Machine-learning estimates, not calculations

surrogate HSE06 predicts that a substitutional Ba impurity at the Hf site complexed with a N interstitial defect in monoclinic hafnium dioxide has a pairing energy (Ba<sub>Hf</sub>′ + N<sub>i</sub><sup>••</sup> -> (Ba<sub>Hf</sub>-N<sub>i</sub>)<sup>•</sup>, positive if bound) of 1.99 eV.
surrogate HSE06 predicts that a substitutional Bi impurity at the C site complexed with a substitutional Cl impurity at the C site in 4H-silicon carbide has a pairing energy (Bi<sub>C</sub>′ + Cl<sub>C</sub><sup>×</sup> -> (Bi<sub>C</sub>-Cl<sub>C</sub>)′, positive if bound) of 0.61 eV.